All results below come from a machine-learned surrogate that estimates what the named method would give; none is a calculation or measurement. Some random noise has been added.

ML-r2SCAN puts the interface segregation energy (referenced to the dopant inside the semiconductor, negative if the best interface site attracts it) for Bi at a site normally held by Ge at the interface that Ge(001) forms with ZrN (rock salt) (remark: an idealized interface) at about -1.7 eV.
Checked the ML-HSE06 binding energy for zinc-blende ZnSe with a single In atom replacing Zn sitting right next to one Sn atom in place of a host Zn atom (remark: all defects neutral) and got 0.69 eV.
Note on a complex of a single Ni interstitial and Ni on a host lattice site at nearest-neighbour separation in silicon: pair binding strength (energy by which the neutral pair lies below its separate neutral constituents) with ML-HSE06 is about 1.55 eV.
The ML-HSE06 prediction for the binding energy (neutral pair relative to its separate neutral parts, positive if bound) of one Ta atom in an interstitial position next to Sb on the Ge sublattice in SiGe, ordered as zinc blende (the real alloy is random) is 0.3 eV.
For an extra H atom between lattice sites at the Si(111) face beneath a layer of Ru (remark: an idealized interface), the interfacial dopant segregation energy expected from ML-r2SCAN is -1.4 eV.
For a defect pair in SiGe, ordered as zinc blende (the real alloy is random) with Ag substituting for Ge next to the Ni_Si substitutional defect, ML-HSE06 gives the binding energy (drop in energy from two distant neutral defects to one neutral pair) as about 0.6 eV.
